Learned estimates of DFT results for possibly hypothetical materials:

ML-r2SCAN+rVV10 with HSE06 band edges predicts that CuAu(101) on LiAlO2(100) (γ-LiAlO2 structure) has an electron barrier of 2.82 eV. ML-r2SCAN+rVV10 with HSE06 band edges predicts that Ni(111)/BAs(110) has an electron barrier of 1.48 eV. ML-r2SCAN+rVV10 with HSE06 band edges predicts that Ir(111) on YF3(111) (β-YF3 structure) has an electron barrier of 4.87 eV. ML-r2SCAN+rVV10 with HSE06 band edges gives W(110)/SrO-terminated SrTiO3(001) an electron barrier of 0.05 eV. ML-r2SCAN+rVV10 with HSE06 band edges gives Ir(111)/SrSnO3(001) an electron barrier of 0.73 eV. ML-r2SCAN+rVV10 with HSE06 band edges predicts that Pt3Sn(111)/LiYF4(112) has an electron barrier of 4.71 eV. ML-r2SCAN+rVV10 with HSE06 band edges predicts that La(111)/B2O3(01−11) has an electron barrier of 2.42 eV. ML-r2SCAN+rVV10 with HSE06 band edges predicts that Rh(111)/LaPO4(001) has an electron barrier of 3.67 eV. ML-r2SCAN+rVV10 with HSE06 band edges gives Cd(0001) on ZnF2(100) (rutile structure) an electron barrier of 0.28 eV. ML-r2SCAN+rVV10 with HSE06 band edges predicts that Pd(111)/4H-type SiC(10−10) has an electron barrier of 1.90 eV. ML-r2SCAN+rVV10 with HSE06 band edges predicts that V(110)/YAlO3(010) has an electron barrier of 3.25 eV. ML-r2SCAN+rVV10 with HSE06 band edges predicts that Os(0001)/LaOBr(001) has an electron barrier of 1.73 eV. ML-r2SCAN+rVV10 with HSE06 band edges gives Ir(001)/AlF3(10−10) an electron barrier of 3.37 eV. ML-r2SCAN+rVV10 with HSE06 band edges predicts that AgMg(110)/quartz-type SiO2(0001) has an electron barrier of 1.82 eV. ML-r2SCAN+rVV10 with HSE06 band edges predicts that Cd(0001)/BeAl2O4(100) has an electron barrier of 4.58 eV. ML-r2SCAN+rVV10 with HSE06 band edges gives Rh(001)/diamond-type C(110) an electron barrier of 4.10 eV.